Surrogate-model predictions

When a N_i-Cu_i pair in monoclinic hafnium(IV) oxide (No. 14) is calculated with ML-estimated HSE06, the binding energy (positive if they attract) (Cu_i(-1) + N_i(-3) → Cu_i–N_i(-4)) is 0.13 eV.